Q: What does ML-r2SCAN+D3 give for amorphous As18Sb14Te54Se14 (remark: a learned potential made the glass)?
A: The estimated band gap (tail states excluded) is 1.0 eV.